Crystal, Space group, Theory, Shear modulus [GPa]
tetragonal Ca4SiP4, No. 137, ML-DFT-r2SCAN, 36